Estimates, from a fitted model

ML-estimated band gap [electron volts]
Cd0.9Zn0.1SnAs2: 0.32
RbSnCl3: 3.45
Cs2LiAlCl6: 7.49
Pb2ScAlO5: 3.29
MoH3ClO4: 3.68
Ba0.98Sr0.02GdCuSe3: 1.97
CaZnSeO (space group No. 186): 3.46
Cu1.85Zn0.66Cd0.44SnS4.059N0.041: 1.39
AsS0.9Se0.1: 2.15
Ca3NbFe3SiO8: 1.16
K2Cd2Se0.6Te2.4: 2.01
Li2SrH4Te2O2 (space group No. 66): 3.12
Ag3NbS4: 2.44
CeHg3P3: 0.48
PbO0.9972I0.0028: 2.26
Cu6AsS5Cl: 1.55